Estimates, from a fitted model

Columns: ML-estimated energy gap [eV]; ML-estimated bulk modulus [GPa]; ML-estimated highest zone-center phonon frequency [cm-1]; ML-estimated static dielectric constant
Ga0.938In0.062As0.1Sb0.9 [F-43m] 0.63 58 243 16.0
IrSb0.98As0.02S 1.37 160 368 19.5
Pr3Si2O0.08S7.92Br 3.01 51 604 13.7
La0.8Ho0.2NaSe2O8 4.94 69 910 10.2
Mn2La0.4Nd1.6Se2O3 1.47 80 471 23.8
Ce0.85Nd0.15O1.915 3.17 190 533 23.2
CdBiTe2I 1.00 27 156 33.9
Na2BaNi0.2Co0.8P2O8 3.67 66 1148 8.4